ML estimates for known or invented materials.

We ran ML-r2SCAN+rVV10 on Sr8I3N8Cl (space group C2/c) and found that its average electron effective mass is 1.65 m0. When Tl2YSbSe4 (space group P2/m) is calculated with ML-r2SCAN+rVV10, the average electron effective mass is 0.198 m0. When ZrMo2O8 (space group Pmn21) is calculated with ML-r2SCAN meta-GGA, the average electron effective mass is 1.05 m0. We ran ML-r2SCAN+rVV10 on B6H13ClP2 (space group Cmc2_1) and found that its average electron effective mass is 2.01 m0.